Surrogate-model predictions

1. interface between Cu(111) and YPO₄(100): ML-predicted r2SCAN+rVV10 (remark: this method failed a lab check: a work of adhesion's change between two substrates) interfacial work of separation 0.8 J m⁻²
2. RbTmO₂(0001) deposited on TbPO₄(100): ML-predicted r2SCAN+rVV10 interfacial work of separation 0.5 J m⁻²
3. Im-3m Li(110) on I4/mmm Ca4Bi2O(001): ML-predicted r2SCAN+rVV10 (remark: this method failed a lab check: work of separation) interfacial work of separation 0.7 J m⁻²
4. Fd-3m ScNi2(110) on P42/mnm TaO2(100): ML-predicted r2SCAN+rVV10 interfacial work of separation 2.3 J m⁻²
5. Ta₂Te₃(201̄) deposited on GaAs(110): ML-predicted r2SCAN+rVV10 (remark: this method failed a lab check: work of separation) interfacial work of separation 0.3 J m⁻²
6. AgAuF₄(112) deposited on BaH₂(001): ML-predicted r2SCAN+rVV10 interfacial work of separation 1.1 J m⁻²
7. TiAl(101) deposited on cubic HfO₂(110): ML-predicted r2SCAN+rVV10 (remark: this method failed a lab check: work of separation) interfacial work of separation 2 J m⁻²
8. interface between Ca(111) and B-terminated Mo₂B(001): ML-predicted r2SCAN+rVV10 (remark: this method has passed no lab check, and failed one on pairs that react) interfacial work of separation 2.4 J m⁻²
9. Pt₂Ge₃(001) deposited on Ba₂ZnBi₂(110): ML-predicted r2SCAN+rVV10 (remark: this method failed a lab check: work of separation) interfacial work of separation 1.1 J m⁻²
10. V₃Sn(100) deposited on CaO(100): ML-predicted r2SCAN+rVV10 (remark: this method failed a lab check: work of separation) interfacial work of separation 1.7 J m⁻²
11. P6/mmm TaB2(10-12) on F-43m InSb(110): ML-predicted r2SCAN+rVV10 (remark: this method failed a lab check: work of separation) interfacial work of separation 2 J m⁻²
12. Rh(100) deposited on Cd₂GeAs₄(001): ML-predicted r2SCAN+rVV10 (remark: this method failed a lab check: work of separation) interfacial work of separation 2.7 J m⁻²
13. Co₂MnAl(111) deposited on TmAu(110): ML-predicted r2SCAN+rVV10 interfacial work of separation 3.3 J m⁻²
14. Os(101̄1) deposited on Mo₃Te₄(101̄1): ML-predicted r2SCAN+rVV10 interfacial work of separation 2.4 J m⁻²
15. Pm-3m YPt3(110) on R-3 Ba2BiSbO6(01-12): ML-predicted r2SCAN+rVV10 (remark: this method failed a lab check: work of separation) interfacial work of separation 1.7 J m⁻²
16. R-3 Pd20Te7(11-20) on P21/m PbTi3O7(001): ML-predicted r2SCAN+rVV10 (remark: this method failed a lab check: work of separation) interfacial work of separation 0.8 J m⁻²